crystal; space group; theory; remark; result
a-(ZrO2)0.452(Al2O3)0.19(WO3)0.357; -; ML-r²SCAN with HSE06's shift; "a learned potential made the glass; this method failed a lab check"; estimated Tauc gap 4.29 eV
RbBi5Te8; C2/m, monoclinic; ML-r²SCAN+rVV10; -; electron effective mass 0.232 electron masses